README: all listed values are machine-learned estimates of what the stated method would give and should not be cited as calculations or measurements. Some random noise has been added.

Based on ML-estimated r2SCAN meta-GGA, the bulk-to-interface segregation energy for an interstitial tantalum atom at the junction of ScIr (relaxed from COD 1537629) and Si(110) (remark: an idealized interface) is estimated at -2.0 eV.
The ML-estimated r²SCAN+rVV10 functional places the relaxed film-substrate work of separation for an overlayer of Al(111) on TiSi-terminated Mn5Si3-structured Ti5Si3(0001) with nitrogen at 0.29 monolayer coverage at the buried interface (remark: this method has passed no lab check, and failed one on pairs that react) at 2.55 J/m².
Note on Ti-terminated Mn5Si3-structured Ti5Si3(0001) coated with Cr(110), with sulfur at a coverage of 0.77 ML at the boundary (remark: this method has passed no lab check, and failed one on pairs that react): film-substrate work of separation (including relaxation, with the impurity remaining on the surface where it is more stable) with ML-estimated r²SCAN+rVV10 is 1.82 J/m².
According to ML-estimated HSE06 hybrid DFT, the binding energy (positive if they attract) (between neutral defects) for the (Zr_{i} + Nb_{Mo}) complex in 2H-MoS2 equals 1.44 eV.
We report the ML-estimated r²SCAN+rVV10 relaxed work of separation (cost per unit area of detaching the film, with the impurity on the more favourable face) for fluorite-structured CaF2(111) coated with Al3Sc(111), with 0.17 ML of oxygen at the boundary (remark: this method failed a lab check: a work of adhesion's change between two substrates) as 0.4 J/m².
The value we adopt for the ML-estimated r2SCAN meta-GGA work of separation of a film of Au(111) on rock salt-structured NbC(110) with a sheet density of 4.0e14 fluorine atoms per cm² at the interface (remark: not checked against measurements) is 1.3 J/m².
System: one tellurium atom in place of a host Si atom where Li meets SiGe(001) (remark: an idealized interface); functional: ML-estimated r2SCAN meta-GGA; segregation energy (negative when the best interface site is more stable than a site inside the semiconductor): about -2.9 eV.
Method: ML-estimated HSE06 hybrid DFT; property: binding energy for neutral pair from neutral constituents (> 0 is attractive); structure: the complex formed by substitutional sodium and substitutional bismuth in germanium; value: 2.15 eV.
For Se on Te's site next to interstitial N in ZnTe (F-43m), the binding energy (positive if they attract) (between neutral defects) expected from ML-estimated HSE06 hybrid DFT is 0.9 eV.
Next is rock salt-structured VN(001) coated with Pt(111), with 9.8 atoms of titanium per square nanometre at the boundary (remark: this method has passed no lab check, and failed one on pairs that react), where ML-estimated r²SCAN+rVV10 puts the relaxed separation work (lower of the values for leaving the impurity on the film or on the substrate) at 3.08 J/m².
For reference, the ML-estimated HSE06 hybrid DFT binding energy (positive if they attract) (between neutral defects) for a copper–silver defect pair (Cu<sub>Ti</sub>–Ag<sub>Ti</sub>) in rutile (TiO<sub>2</sub>) is about -0.3 eV.
Estimated Eb (neutral defects, positive = bound) for W-site Mn adjacent to S-site O in 2H-tungsten(IV) sulfide (P63/mmc) (ML-estimated HSE06 hybrid DFT): 0.2 eV.
